Estimates, from a fitted model

# ML-estimated bulk modulus K [gigapascals]; ML-estimated volume per atom [Å³]; ML-estimated thermal conductivity [W/(m K)]
Ni4Sb9.8Sn2.2 is 81 22.7 18
Au2PbFe2Ta2Yb is 152 17.23 6.5
SrZrSi3O9 is 117 13.52 2.5
strontium iron phosphide (SrFe4P12) is 146 14.18 9
Sb2N is 47.5 21.6 5.2
DyNO4 is 88 12.06 3.6
thallium copper oxide (Tl2CuO4) is 126 13.14 2.7
barium titanium sulfide (BaTiS) is 51 25.8 1.7
LiI3 is 9.7 36.5 0.68
Ca2SiCN4 (I-4) is 89 13.71 6.9
InSb4O8 is 45.7 15.96 1.7
Fe7Se3 is 78 14.55 2.9
calcium tin iridium sulfide (CaSnIr4S11) (Im-3) is 101 18.46 5.9
calcium yttrium sulfide (CaYS3) is 61 23.7 2.3
calcium telluride (CaTe3) is 31.4 31.1 8
magnesium rhodium sulfide (MgRh2S4) is 105 18.21 6.3